Estimates from a network trained on simulations for possibly hypothetical materials (not simulated directly):

| Crystal | Symmetry | Functional | Lowest bare plasma energy over all polarisations [eV] |
|---|---|---|---|
| Tl$_2$RhPd$_3$Sb$_4$ | P$\bar{4}$m2 | ML-DFT-r2SCAN | 3.19 |
| B$_3$Pd$_2$Pt$_6$ | R3m | ML-DFT-r2SCAN | 3.64 |
| Y$_3$Zn$_4$Sn$_2$ | C2/m | ML-DFT-r2SCAN | 2.72 |
| VFe$_4$Si$_4$Ni$_{15}$Pt$_2$ | P$\bar{3}$1m | ML-DFT-r2SCAN | 2.12 |